These calculated values have been blurred a little, so none is exact

Task: estimate the approximate HSE06 result for Ca incorporated on the Al sublattice adjacent to Zn incorporated on the Al sublattice in α-Al2O3 (R-3c).
Answer: complex binding energy (Ca(Al)× + Zn(Al)× ⇌ (Ca(Al)–Zn(Al))×, isolated defects minus complex) 0.65 eV